| Compound | Method | Remark | Hole barrier from the first layer into the second [eV] |
|---|---|---|---|
| interface of β-(AlₓGa₁₋ₓ)₂O₃ (x = 0.625) with β-(AlₓGa₁₋ₓ)₂O₃ (x = 0.375), pseudomorphic on β-Ga₂O₃(001) | an ML model of a dielectric-dependent hybrid + SOC | this method failed a lab check | -0.14 |
| interface of CaSnₓTi₁₋ₓO₃ (x = 0.5) with SrₓCa₁₋ₓSnO₃ (x = 0.5), pseudomorphic on KTa₀.₅Nb₀.₅O₃(001) | an ML model of a dielectric-dependent hybrid + SOC | this method failed a lab check | 0.38 |
| interface of BaₓPb₁₋ₓHfO₃ (x = 0.5) with BaₓCa₁₋ₓSnO₃ (x = 0.5), pseudomorphic on Ba₀.₅Ca₀.₅SnO₃(001) | an ML model of a dielectric-dependent hybrid + SOC | this method failed a lab check | 1.17 |
| β-Ga2O3/β-In0.5Ga1.5O3 on β-AlGaO3(001) | an ML model of a dielectric-dependent hybrid + SOC | this method failed a lab check | -0.21 |